1. body-centered cubic Na(110)/high-temperature hexagonal BaAl2O4(0001) interface: ML-r2SCAN+rVV10 (remark: this method failed a lab check) work of separation per unit area 1.06 J m⁻²
2. cubic CrN(100)/orthorhombic YSi(001) interface: ML-r2SCAN+rVV10 (remark: this method failed a lab check) work of separation per unit area 1.66 J m⁻²
3. hexagonal MgTe(11-20)/cubic ZrIr3(100) interface: ML-r2SCAN+rVV10 (remark: this method failed a lab check) work of separation per unit area 2.39 J m⁻²
4. B2 HoHg(100)/cubic BaS(100) interface: ML-r2SCAN+rVV10 (remark: this method failed a lab check) work of separation per unit area 1.01 J m⁻²
5. orthorhombic Zn2SnO4(001) [spinel (100)]/face-centered cubic Pt(100) interface: ML-r2SCAN+rVV10 (remark: this method failed a lab check) work of separation per unit area 1.99 J m⁻²
6. α-Ta(110)/triclinic Nb2Se9(010) interface: ML-r2SCAN+rVV10 (remark: this method failed a lab check) work of separation per unit area 3.53 J m⁻²
7. tetragonal Si3Ge(112) [diamond structure (110)]/monoclinic As2Te3(001) interface: ML-r2SCAN+rVV10 (remark: this method failed a lab check) work of separation per unit area 1.16 J m⁻²
8. tetragonal Sn(110)/tetragonal BeF2(101) interface: ML-r2SCAN+rVV10 (remark: this method failed a lab check) work of separation per unit area 0.23 J m⁻²